At the ML-r²SCAN+rVV10 with HSE06 band edges level, P-43m Cu3TaS4(110) on I41/a SrWO4(101) shows a VBM of Cu<sub>3</sub>TaS<sub>4</sub> relative to SrWO<sub>4</sub> of 2.6 eV.
At the ML-r2SCAN level, a (0 0 1) slab of At<sub>6</sub>Li<sub>3</sub>Sc (space group C2/m, No. 12) shows a VBM depth below vacuum of 5.9 eV.
At the ML model of the study of a defect (r²SCAN, against HSE06's band edges) level, S-site P in Cu<sub>2</sub>ZnIn<sub>2</sub>S<sub>5</sub> (copper zinc indium sulfide) (space group Cm, No. 8) (remark: further charges may be stable) shows an E<sub>form</sub> (mid-gap Fermi level, growth conditions favoring the defect) of 0.7 eV.
According to ML-HSE06, a (2 0 -1) slab of BiFr<sub>3</sub>Pt<sub>2</sub>RbSb<sub>3</sub> (space group Pm, No. 6) (from the bulk band edges) has a VBM depth below vacuum of 2.7 eV.
At the ML-r2SCAN level, a-B<sub>0.79</sub>La<sub>0.14</sub>Zn<sub>0.05</sub>W<sub>0.02</sub>O<sub>1.505</sub> (remark: a learned potential made the glass) shows an ε(0) of 7.1.
According to ML-r2SCAN, the (321) surface of Pt3Ga (space group I4/mcm) has a surface energy γ of 1.8 J m-2.
According to ML-r2SCAN, a (0 0 1) slab of Ba-Cd compound Ba<sub>4</sub>Cd (space group I4/mmm, No. 139) has an electron work function of 2.4 eV.
According to ML-HSE06, a (0 1 1) slab of Sr<sub>2</sub>Ag<sub>6</sub>Sn<sub>7</sub>Te<sub>15</sub> (strontium silver tin telluride) (space group Pnma, No. 62) (from the bulk band edges) has a VBM depth below vacuum of 4.9 eV.
At the ML-r²SCAN+rVV10 level, Cu<sub>3</sub>Au(111)/VC(110) (remark: this method failed a lab check) shows a work of separation of 3.3 J m-2.
According to ML-r2SCAN, a-Zr<sub>0.5</sub>Hf<sub>0.31</sub>Ta<sub>0.19</sub>O<sub>2.095</sub> (remark: a learned potential made the glass) has an ε(0) of 22.
At the ML-r²SCAN with HSE06's shift level, amorphous Ta85Si15 oxide (remark: a learned potential made the glass; this method failed a lab check) shows an estimated optical band gap E<sub>g</sub> from the Tauc plot of 4.8 eV.
According to ML-r²SCAN+rVV10 with HSE06 band edges, Se-site N in ordered SnSiSe<sub>3</sub> (space group Pmm2, No. 25) (growth conditions giving the lowest defect formation energy) (remark: further charges may be stable) has a midgap formation energy of 1.6 eV.
At the ML-r²SCAN, from the Fermi surface level, platinum digermanide (space group P-1, No. 2) shows a ⟨ω<sub>p</sub>⟩ of 4.4 eV.
At the ML-r2SCAN level, Ag<sub>2</sub>GeMgO<sub>4</sub> (space group Pc, No. 7) shows a G of 18 GPa.
At the ML-r²SCAN+rVV10 level, PrCd(110) [Pm-3m] grown on SrZrN<sub>2</sub>(10-14) [R-3m] (remark: this method failed a lab check) shows a work of separation of 1.3 J m-2.
At the ML-r²SCAN+rVV10 level, Co4Bi3RuO12 (space group I-4) shows a G of 49 GPa.